# Machine-learning estimates for possibly hypothetical materials (not first-principles results)

## Ag$_{2}$GeTe$_{2}$S in Cmc2$_{1}$, (010) face, from the bulk band edges
ML-r2SCAN+rVV10 results
ionization potential: 5.15 eV

## SbSiSe3 in R-3, (10-14) surface, from the bulk band edges
ML-HSE06 results
ionization potential: 5.19 eV

## HfMgGd$_{2}$O$_{6}$ in P2$_{1}$/c, (10$\bar{1}$) face, from the bulk band edges
ML-r2SCAN results
ionization potential: 6.45 eV

## SrHfSnS5 in Pbam, (201) surface, from the bulk band edges
ML-HSE06 results
ionization potential: 6.30 eV

## Mo1 Rb2 S4 (001) in Pnma, from the bulk band edges
ML-HSE06 results
ionization potential: 5.50 eV

## SiO$_{2}$ in P4$_{1}$2$_{1}$2, (101) face, from the bulk band edges
ML-r2SCAN results
ionization potential: 9.04 eV

## NiLi$_{3}$O$_{3}$ in Pnnm, (210) face, from the bulk band edges
ML-HSE06 results
ionization potential: 5.94 eV

## SnBiTe$_{3}$ in P$\bar{3}$1m, (11$\bar{2}$2) face, from the bulk band edges
ML-HSE06 results
ionization potential: 5.04 eV

## Sr$_{4}$OBr$_{6}$ in P6$_{3}$mc, (11$\bar{2}$0) face, from the bulk band edges
ML-r2SCAN results
ionization potential: 6.64 eV

## B2TeF6 in P21, (001) surface, from the bulk band edges
ML-r2SCAN results
ionization potential: 7.02 eV

## Sr9Ge4O in I4/m, (310) surface, from the bulk band edges
ML-HSE06 results
ionization potential: 2.44 eV

## C$_{10}$H$_{7}$BF$_{2}$N$_{2}$O$_{2}$ in P$\bar{1}$, (1$\bar{1}$1) face, from the bulk band edges
ML-r2SCAN results
ionization potential: 6.00 eV